Calculated results with some random noise added

compound  case  theory  remark  binding energy (positive if they attract) (N_O(+2) + v_In(0) → N_O–v_In(+2)) [eV]
crystalline InGaZnO4, with Ga and Zn ordered in rows  In vacancy beside N replacing an O atom  approximate HSE06  N_O–v_In(+2) may not be converged; the host may rearrange around N_O(+2); the host may rearrange around v_In(0)  6.03